Values estimated by a neural network (not first-principles results)

Compound & Symmetry & Functional & Incompressibility [GPa] \\
\hline
AlZn4Ag3Ca2 & P-4m2 & ML-DFT (r2SCAN) & 65 \\
InY3Ge2Te2 & P3m1 & ML-DFT (r2SCAN) & 55 \\
PdVTi2 & Fm-3m & ML-DFT-PBEsol & 167 \\
AgIn5Hf2B8O24 & P6_3/m & ML-DFT (r2SCAN) & 145 \\
SrS2O7 & P2/c & ML-DFT (r2SCAN) & 27.0 \\
V3C4SN6O & I4/m & ML-r2SCAN+rVV10 & 61 \\
YBa31O31N & C2/m & ML-DFT (r2SCAN) & 74 \\
Mn2Hf8YO3 & I4_1/amd & ML-DFT (r2SCAN) & 142 \\